Task: estimate the ML-r2SCAN+rVV10 with HSE06 band edges result for SrHBr(001) grown on CsAuCl3(001).
Answer: valence band lineup (SrHBr measured from CsAuCl3) -1.30 eV